Machine-learning estimates, not calculations

- Cmc21 Al4CO4(010) on R-3m CuFeO2(01-12): estimated r²SCAN+rVV10 work per unit area to separate the interface into two free surfaces 1.2 J/m²
- orthorhombic Cr3C2(001) deposited on orthorhombic AlInN2(110) [wurtzite (10-10)]: estimated r²SCAN+rVV10 (remark: this method failed a lab check: work of separation) work per unit area to separate the interface into two free surfaces 3 J/m²